Q: What does ML-r2SCAN give for Mg4NiRh6Sb6 in Fmm2?
A: The shear modulus is 50 GPa.

Q: What does ML-r2SCAN give for Sr3Cu4As4 in C2/m?
A: The shear modulus is 41 GPa.

Q: What does ML-r2SCAN give for Ca2Zn4In3Ge in P-4m2?
A: The shear modulus is 19 GPa.

Q: What does ML-r2SCAN give for Ta11In4 in P2/m?
A: The shear modulus is 64 GPa.